Machine-learning estimates, not calculations

{"formula": "HfZrO4 (hafnium zirconate)", "sg": "Pc, no. 7", "case": "strontium-for-hafnium substitution neighboring the iron interstitial, an ordered alloy", "xc": "ML-HSE06", "remark": "shallow levels aren't counted", "acceptor level (0/-1) above E_v [eV]": 2.92}
{"formula": "C", "sg": "Fd-3m", "case": "Au on C's site next to a vacancy of C", "xc": "ML-estimated HSE06", "remark": "shallow levels aren't counted", "transition level (-3/-4) above E_v [eV]": 5.06}